Ba5GeTe6 in C2/m; ML-DFT-HSE06; estimated band-gap energy 2.47 eV
IrZr$_{6}$Ge$_{2}$ in P$\bar{6}$2m, (11$\bar{2}$0)-oriented surface; ML-BEEF-vdW, on RPBE's structures; E$_{ads}$(O) from BEEF-vdW -3.46 eV
amorphous Be$_{0.8}$Dy$_{0.2}$O$_{1.1}$/GaAs; ML-r²SCAN with hybrid band edges (remark: a learned potential made the glass; this method failed a lab check; 4f levels left out); ΔE$_{c}$ (insulator relative to the semiconductor) 2.81 eV
Bi$_{3}$Rh in Pnma; ML-DFT-r2SCAN; ρ(300 K) 92 uOhm cm
MgCaC$_{3}$O$_{8}$ in P$\bar{1}$, neutral Ca monovacancy (VCa), at the Ca-rich extreme; ML-DFT-r2SCAN; formation energy E$_{f}$ 11.77 eV
Si$_{0.51}$Te$_{0.49}$O$_{2}$ glass; ML-r²SCAN+rVV10 (remark: a learned potential made the glass); formation energy relative to the pure elements -2.02 eV per atom
Tl$_{2}$SiCl$_{6}$ in P2$_{1}$/c; ML-r²SCAN+rVV10; effective mass (holes) 2.13 mₑ
Mg$_{2}$Zn in P6$_{3}$/mmc, Mg vacancy hopping, path: the easiest; ML-r²SCAN on a learned potential's paths; migration energy 0.37 eV
orthorhombic LiRb2Cl3 in Cmcm, orthorhombic; ML-DFT-r2SCAN; ε$_{∞}$ (r2SCAN) 2.38
GaBi$_{3}$P$_{12}$O$_{36}$ in Cm, (111)-oriented surface; ML-DFT-r2SCAN; surface formation energy 0.67 J/m^2
RaCd2O3 in Immm; ML-DFT-r2SCAN; r2SCAN-BTE orientationally averaged lattice thermal conductivity at 300 K in the isotopically pure limit 2.82 W m⁻¹ K⁻¹
Pb$_{2}$Ca$_{3}$O$_{5}$F$_{4}$ in I4/mmm, (100)-oriented surface, from the bulk band edges; ML-DFT-r2SCAN; valence band maximum below the vacuum level 6.18 eV
Ga$_{3}$In$_{2}$Al$_{3}$As$_{4}$P$_{4}$ in P$\bar{4}$3m; ML-DFT-r2SCAN (remark: without LO-TO splitting); ω$_{max}$(Γ) 402 cm^-1
PdTe$_{2}$/monolayer MoSSe (S side down) contact; ML-r²SCAN+rVV10; work of adhesion W$_{adh}$ for rigid separation 0.29 J/m^2
CrMn on amorphous HfO2; ML-DFT-r2SCAN (remark: a learned potential made the glass); work of adhesion W$_{ad}$ for rigid separation 3.04 J/m^2
amorphous Zr$_{0.8}$Sc$_{0.2}$O$_{1.9}$/Ga$_{2}$AsP; ML-r²SCAN with hybrid band edges (remark: a learned potential made the glass; this method failed a lab check); ΔE$_{c}$ (insulator relative to the semiconductor) 1.17 eV
BaBe$_{2}$As$_{2}$O$_{8}$ in P$\bar{3}$m1, neutral As monovacancy (VAs), at the As-rich extreme; ML-DFT-r2SCAN; formation energy E$_{f}$ 9.21 eV
P-3m1 La2O3(0001) on R-3c GaF3(11-20); ML-r²SCAN+rVV10 with HSE06 band edges; E$_{v}$(film) - E$_{v}$(substrate) 4.26 eV
interface between largely disordered Pt$_{3}$Ca and amorphous HfO$_{2}$; ML-DFT-r2SCAN (remark: a learned potential made the glass; this method failed a lab check); Φ$_{m}$,eff 4.34 eV
interface between AuMn and amorphous Al$_{2}$O$_{3}$, with 2 interfacial O atoms per nm²; ML-DFT-r2SCAN (remark: a learned potential made the glass); work of adhesion W$_{ad}$ for rigid separation 1.61 J/m^2
Ba$_{4}$SI$_{4}$ in C2/m; ML-r²SCAN+rVV10; estimated band-gap energy 0.00 eV
Rh$_{2}$Ho$_{3}$Si$_{3}$ in Cmcm, (001)-oriented surface; ML-DFT-r2SCAN; work function φ 3.08 eV
CrGa$_{16}$Pb$_{7}$Te$_{16}$Se$_{16}$ in C2; ML-HSEsol; estimated band-gap energy 1.38 eV
CuAlS2 in P-4m2, Cu migration by the vacancy mechanism, charge: 1, path: the easiest; ML-HSE06 on a learned potential's paths; migration energy 0.81 eV
Te$_{45}$Al$_{43}$Ge$_{12}$ glass; ML-r²SCAN with HSE06's shift (remark: a learned potential made the glass; this method failed a lab check); estimated Tauc gap 1.25 eV
glassy Co$_{84}$B$_{10}$C$_{6}$; ML-DFT-r2SCAN (remark: a learned potential made the glass; the modulus is about 15% above a fully relaxed glass's); modulus of elasticity 165 GPa
Si0.15625Ge0.78125Sn0.0625/Ge on Ge(110); ML-HSE06 + SOC (remark: this method failed a lab check); E$_{c}$(second layer) - E$_{c}$(first layer) 0.02 eV
AlGaP$_{2}$ in Pmc2$_{1}$, (110)-oriented surface; ML-DFT-r2SCAN; valence band maximum below the vacuum level 5.78 eV
SiO$_{2}$-ZnO-WO$_{3}$-Ga$_{2}$O$_{3}$ glass (24.1 mol% ZnO, 19.9 mol% WO$_{3}$ and 4.7 mol% Ga$_{2}$O$_{3}$, balance SiO$_{2}$); ML-r²SCAN+rVV10 (remark: a learned potential made the glass); ρ 3.88 g/cc
Cu (111) on a NaF (001) substrate; ML-r²SCAN+rVV10 (remark: this method failed a lab check); ideal work of separation (W$_{sep}$) 0.37 J/m^2
Zn$_{3}$Pd$_{4}$Ti in Pmma, (221)-oriented surface; ML-DFT-r2SCAN; work function φ 4.59 eV
amorphous Ti89Ag11 oxide; ML-r²SCAN+rVV10 (remark: a learned potential made the glass); formation energy relative to the pure elements -3.14 eV per atom